ML estimates for possibly hypothetical materials

VSiTe₃ (2L) by ML-r2SCAN+rVV10 (remark: this method failed a lab check) => interlayer separation energy 0.290 J/m2
tetragonal Ga₃CuBi₄La₂ in P4̄m2, #115 by ML-DFT (r2SCAN) => bulk modulus B_0 58 GPa
Ga₀.₅₆₂₅In₀.₄₃₇₅As/AlSb₀.₆₂₅As₀.₃₇₅ interface on a (001) InP substrate by ML-HSE06 with spin–orbit coupling (remark: this method failed a lab check) => CBO (AlAs₀.₃₇₅Sb₀.₆₂₅ relative to In₀.₄₃₇₅Ga₀.₅₆₂₅As) 0.87 eV
cubic lead scandium niobate in Pa3̄, #205, v_{O}, defect formation energy minimized over growth conditions by ML-r2SCAN with HSE06 band edges (remark: further charges may be stable) => energy of defect formation with the Fermi level at the gap centre 0.49 eV